Values estimated by a neural network

When orthorhombic inverse perovskite Ca3GeO (Pnma, No. 62) is calculated with ML-r2SCAN, the average electron effective mass is 0.20 m₀.